Machine-learning estimates, not calculations

Pm-3n Nb3Pt(111) on Pm-3m Ni3Si(111) was studied in surrogate r²SCAN+rVV10, where its interfacial work of separation equals 4.16 J m⁻².
the TiGe2(010) (Fddd)/Ca3VN3(001) (Cmcm) interface was studied in surrogate r²SCAN+rVV10 (remark: this method failed a lab check: work of separation), where its interfacial work of separation equals 1.57 J m⁻².
the HfH2(101) (I4/mmm)/PrOCl(001) (P4/nmm) interface was studied in surrogate r²SCAN+rVV10 (remark: this method failed a lab check: work of separation), where its interfacial work of separation equals 0.4 J m⁻².
Within surrogate r²SCAN+rVV10, the MoP(10-11) (P-6m2)/Co(0001) (P63/mmc) interface is found to have an interfacial work of separation of 4.05 J m⁻².
Pa-3 PdAs2(100) on P63/mmc Co(10-10) was studied in surrogate r²SCAN+rVV10, where its interfacial work of separation equals 2.46 J m⁻².
Pm-3m Ba3SnO(110) on F-43m NbRuSb(110) was studied in surrogate r²SCAN+rVV10 (remark: this method failed a lab check: work of separation), where its interfacial work of separation equals 1.26 J m⁻².
the Er2O2Se(0001) (P-3m1)/LiNbO2(0001) (P63/mmc) interface was studied in surrogate r²SCAN+rVV10, where its interfacial work of separation equals 0.89 J m⁻².
the RuB2(100) (Pmmn)/Ag2BaSnS4(010) (I222) interface was studied in surrogate r²SCAN+rVV10 (remark: this method failed a lab check: work of separation), where its interfacial work of separation equals 1.51 J m⁻².